Rough figures, taken from calculations and perturbed at random

[approximate hybrid DFT (HSE06)] wurtzite GaN (space group P63mc), Cd on Ga's site next to F on N's site: binding energy (positive if they attract) (Cd_Ga(-1) + F_N(0) → Cd_Ga–F_N(-1)) = 0.47 eV
[approximate hybrid DFT (HSE06)] beta-Ga₂O₃ (space group C2/m, monoclinic), pair made of a gallium self-interstitial and an aluminum-for-gallium substitution: binding energy (positive if they attract) (Al_Ga(0) + Ga_i(+1) → Al_Ga–Ga_i(+1)) = -0.22 eV
[approximate hybrid DFT (HSE06)] zinc-blende SiGe (space group F4̄3m, cubic), pair made of interstitial hydrogen and a germanium-site vacancy, modeled as an ordered alloy (remark: v_Ge–H_i(-1) can rearrange into a lower defect; v_Ge–H_i(-2) can rearrange into a lower defect): transition level above valence band (-1/-2) = 1.16 eV
[approximate hybrid DFT (HSE06)] hafnium zirconium oxide (HfZrO₄) (space group Pc, monoclinic), zirconium-site vacancy, modeled as an ordered alloy (remark: v_Zr(0) can rearrange into a lower defect; the host may rearrange around v_Zr(0); the host may rearrange around v_Zr(-1); v_Zr can rearrange into a lower defect): transition level below conduction band (0/-1) = 3.8 eV
[approximate DFT (r2SCAN)] GeO₂ (space group P3₁21, trigonal), interstitial zirconium diffusion, α-quartz, q = +4: migration barrier (along [0 0 1]) = 0.65 eV
[approximate hybrid DFT (HSE06)] monoclinic HfO₂ (space group P2₁/c, monoclinic), pair made of an indium-for-hafnium substitution and a fluorine-for-oxygen substitution: transition level above valence band (0/-2) = 5.22 eV
[approximate hybrid DFT (HSE06)] fluorite CaF₂, pair made of an oxygen-for-fluorine substitution and a lanthanum-for-calcium substitution: binding energy (positive if they attract) (La_Ca(+1) + O_F(-1) → La_Ca–O_F(0)) = 1.48 eV
[approximate hybrid DFT (HSE06)] indium gallium zinc oxide (InGaZnO₄) (space group P2/m, monoclinic), pair made of a gallium-site vacancy and a tungsten-for-indium substitution, modeled as an ordered alloy (remark: W_In–v_Ga(0) can rearrange into a lower defect; W_In–v_Ga can rearrange into a lower defect): transition level above valence band (0/-1) = 3.47 eV
[approximate hybrid DFT (HSE06)] α-Al₂O₃ (space group R3̄c, rhombohedral), pair made of a fluorine-for-oxygen substitution and a carbon-for-aluminum substitution (remark: C_Al–F_O can rearrange into a lower defect): binding energy (positive if they attract) (Fermi level at the valence band's top) = 0.09 eV
[approximate hybrid DFT (HSE06)] zinc-blende ZnSe, pair made of a nitrogen-for-selenium substitution and an indium-for-zinc substitution: binding energy (positive if they attract) (between neutral defects) = 3.33 eV
[approximate hybrid DFT (HSE06)] 2H-AlN, pair made of a silicon-for-aluminum substitution and a boron-for-aluminum substitution: transition level above valence band (+1/0) = 4.88 eV
[approximate hybrid DFT (HSE06)] lanthanum oxide (La₂O₃) (space group P3̄m1, trigonal), interstitial nickel diffusion, hexagonal, q = +2, unpaired electrons: 2 (remark: The lowest form's or the saddle's largest moves, in the smaller cell and then in HSE06, add up to over 0.8 Å, so HSE06's value is less sure): migration barrier (within the (0 0 1) plane) = 0.86 eV
[approximate DFT (r2SCAN)] scandium oxide (Sc₂O₃) (space group Ia3̄, cubic), interstitial arsenic diffusion, bixbyite, q = +5 (remark: r2SCAN's barrier changed by -0.57 eV from the smaller supercell to the larger, so it may not be converged in the cell's size): migration barrier (in all three dimensions) = 1.94 eV
[approximate hybrid DFT (HSE06)] diamond cubic Si (space group Fd-3m), As on Si's site next to Ge on Si's site: binding energy (positive if they attract) (As_Si(+1) + Ge_Si(0) → As_Si–Ge_Si(+1)) = 0.05 eV
[approximate hybrid DFT (HSE06)] alpha-quartz SiO₂ (space group P3₂21, trigonal), pair made of a tin-for-silicon substitution and a carbon-for-silicon substitution: binding energy (positive if they attract) (between neutral defects) = 0.6 eV
[approximate hybrid DFT (HSE06)] 4H-SiC (space group P63mc), S on C's site next to a vacancy of C: binding energy (positive if they attract) (S_C(+2) + v_C(0) → S_C–v_C(+2)) = 0.9 eV
[approximate hybrid DFT (HSE06)] h-BN, pair made of an oxygen-for-nitrogen substitution and an aluminum-for-boron substitution (remark: some electrons of Al_B(-2) may be the host's own): binding energy (positive if they attract) (Fermi level at the conduction band's bottom) = 2.28 eV
[approximate hybrid DFT (HSE06)] 2H-MoS2 (space group P63/mmc), C on S's site next to Se on S's site: binding energy (positive if they attract) (C_S(0) + Se_S(0) → C_S–Se_S(0)) = -0.19 eV
[approximate hybrid DFT (HSE06)] zinc-blende InP (space group F4̄3m, cubic), pair made of a cadmium-for-indium substitution and a carbon-for-phosphorus substitution (remark: C_P–Cd_In(+2) can rearrange into a lower defect; the host may rearrange around C_P–Cd_In(+2); C_P–Cd_In can rearrange into a lower defect): transition level above valence band (+2/-1) = 0.22 eV
[approximate hybrid DFT (HSE06)] zinc-blende CdTe, pair made of a phosphorus-for-tellurium substitution and a phosphorus-for-tellurium substitution (remark: a lower state of P_Te–P_Te(+1) may be missing): transition level above valence band (+2/+1) = 0.51 eV
[approximate hybrid DFT (HSE06)] cubic BAs (space group F4̄3m, cubic), pair made of a silicon-for-arsenic substitution and a carbon-for-arsenic substitution: binding energy (positive if they attract) (C_As(-1) + Si_As(-1) → C_As–Si_As(-2)) = -0.33 eV
[approximate hybrid DFT (HSE06)] baddeleyite (ZrO₂), pair made of a scandium-for-zirconium substitution and a chlorine-for-oxygen substitution: binding energy (positive if they attract) (between neutral defects) = 4.9 eV
[approximate hybrid DFT (HSE06)] Si₂N₂O (space group Cmc2₁, orthorhombic), oxygen divacancy (remark: v_O–v_O(+4) may not be converged): transition level above valence band (+4/+2) = 0.26 eV
[approximate hybrid DFT (HSE06)] beta-Si₃N₄, pair made of a nitrogen-site vacancy and an oxygen-for-nitrogen substitution: transition level above valence band (0/-1) = 3.81 eV
[approximate DFT (r2SCAN)] lithium tantalum oxide (LiTaO₃) (space group R3c, rhombohedral), interstitial gold diffusion, rhombohedral, q = +1 (remark: The r2SCAN search in 80 sites also met a path whose top is at only about 1.3 eV): migration barrier (within the (0 0 1) plane) = 1.47 eV
[approximate hybrid DFT (HSE06)] HfSiO4 (space group I41/amd), B on Si's site next to P on Si's site: binding energy (positive if they attract) (between neutral defects) = 5.8 eV
[approximate hybrid DFT (HSE06)] diamond-cubic Ge (space group Fd3̄m, cubic), pair made of nitrogen at a substitutional site and boron at a substitutional site: binding energy (positive if they attract) (B_Ge(-1) + N_Ge(0) → B_Ge–N_Ge(-1)) = -0.21 eV
[approximate hybrid DFT (HSE06)] zinc-blende GaAs (space group F4̄3m, cubic), pair made of an indium-for-gallium substitution and a carbon-for-arsenic substitution: binding energy (positive if they attract) (between neutral defects) = 0.24 eV
[approximate hybrid DFT (HSE06)] alpha-BeO, pair made of an oxygen-site vacancy and a boron-for-beryllium substitution (remark: B_Be–v_O can rearrange into a lower defect): transition level below conduction band (+1/-1) = 2.57 eV
[approximate hybrid DFT (HSE06)] C (space group Fd3̄m, cubic), pair made of a carbon self-interstitial and a carbon self-interstitial: binding energy (positive if they attract) (C_i(0) + C_i(+1) → C_i–C_i(+1)) = 6.29 eV
[approximate DFT (r2SCAN)] Pt (space group Fm3̄m, cubic), aluminum–vacancy pair moving on the platinum sublattice, fcc: migration barrier (in all three dimensions) = 1.07 eV